Rough figures, taken from calculations and perturbed at random.

Checked the approximate DFT (r2SCAN) GB segregation free energy for Pd in Rh at 450 K and got about -0.25 eV.
In the case of Sb in the Ta matrix (T = 750 K), the GB segregation free energy from approximate DFT (r2SCAN) is -0.79 eV.
When S in W at 750 K is treated with approximate DFT (r2SCAN), the GB segregation free energy is -3.1 eV.
The approximate DFT (r2SCAN) number for the GB segregation free energy of Te in hcp Co at 550 K is -0.30 eV.
Question: For Pt in the W matrix (T = 800 K), what is the GB segregation free energy in approximate DFT (r2SCAN)? Answer: about -1.72 eV.
Modelling W in the Mo matrix (T = 900 K) with approximate DFT (r2SCAN), one finds that the GB segregation free energy is -0.18 eV.
The approximate DFT (r2SCAN) value of the GB segregation free energy for Pd in the Ir matrix (T = 500 K) is about -0.45 eV.
For the GB segregation free energy for Ni in the Ir matrix (T = 850 K), the approximate DFT (r2SCAN) value is -0.30 eV.
In the case of Sn in Cu at 650 K, the GB segregation free energy from approximate DFT (r2SCAN) is -0.5 eV.
The approximate DFT (r2SCAN) functional places the GB segregation free energy for P in Ni at 450 K at about -1.33 eV.
With exchange and correlation described by approximate DFT (r2SCAN), the GB segregation free energy for Ag in the Ir matrix (T = 850 K) is about -0.6 eV.
Approximate DFT (r2SCAN) GB segregation free energy for Sb in the Cu matrix (T = 600 K): -0.56 eV.
[approximate DFT (r2SCAN)] The GB segregation free energy for Cd in the W matrix (T = 550 K) is -1.34 eV.
